Machine-learning estimates, not calculations

- wurtzite AlN, Ga on the Al sublattice adjacent to a single Br atom replacing N: ML-estimated HSE06 binding energy (positive if they attract) (Br_N(+2) + Ga_Al(0) → Br_N–Ga_Al(+2)) 0.12 eV
- germanium, complex of a missing Ge atom and a Na atom at an interstitial site: ML-estimated HSE06 energy gain upon v_Ge(-1) + Na_i(+1) → v_Ge–Na_i(0) 0.72 eV
- α-quartz GeO2 [P3121], Cl_O substitution beside Al substituting for Ge: ML-predicted HSE06 association energy for Al_Ge(+1) + Cl_O(+1) → Al_Ge–Cl_O(+2) 0.14 eV
- CuAu-I ordered InGaAs2 [P-4m2], niobium on the indium site beside sodium in place of one indium atom, an ordered alloy: estimated HSE06 charge-neutral pair binding energy 1.58 eV
- tetragonal SrTiO3, Te_O-Cr_i complex: ML-predicted HSE06 binding energy of the pair in charge state +1 0.19 eV
- α-Al2O3, silicon in place of one aluminum atom paired with a carbon interstitial: ML-HSE06 binding energy (positive if they attract) (Si_Al(+1) + C_i(0) → Si_Al–C_i(+1)) 0.57 eV
- zinc-blende GaAs [F-43m], chlorine interstitial beside hafnium substituting for gallium: surrogate HSE06 binding energy evaluated at mid-gap 0.6 eV
- cubic BAs [F-43m], Ti_B substitution paired with a N_i interstitial: surrogate HSE06 binding energy for Ti_B(+1) + N_i(0) → Ti_B–N_i(+1) 0.6 eV
- wurtzite GaN, V_Ga vacancy next to an extra, interstitial Be atom: estimated HSE06 binding energy of the pair in charge state +1 3.5 eV
- 4H-SiC [P63mc], B on C's site next to Sn on C's site: ML-predicted HSE06 binding energy of the -1 complex 0.12 eV
- wurtzite BeO, substitutional Li on the Be site and the Cu_i defect side by side: ML-HSE06 binding energy (positive if they attract) (Fermi level at the conduction band's bottom) -0.36 eV
- low quartz (silica), O vacancy neighboring an interstitial vanadium atom: ML-estimated hybrid DFT (HSE06) binding energy (positive if they attract) (v_O(0) + vanadium_i(+2) → v_O–vanadium_i(+2)) 0.79 eV
- 2H-WSe2, Be in place of one W atom next to Nb substituting for W: estimated HSE06 binding energy of the complex formed via Be_W(0) + Nb_W(-1) + h⁺ → Be_W–Nb_W(0) 0.5 eV
- fluorite CaF2, Hf on Ca's site next to interstitial F: ML-estimated HSE06 complex binding energy, Hf_Ca(+2) + F_i(0) → Hf_Ca–F_i(+2) 0.1 eV
- InGaZnO4 [P2/m], As_O-Si_Ga complex, an ordered alloy: surrogate HSE06 pair binding energy (As_O(+2) + Si_Ga(+1) → As_O–Si_Ga(+3)) -0.47 eV
- zinc-blende InP, Ga on the In sublattice as a nearest neighbour of Ga occupying one In site: ML-estimated HSE06 neutral-state association energy -0.06 eV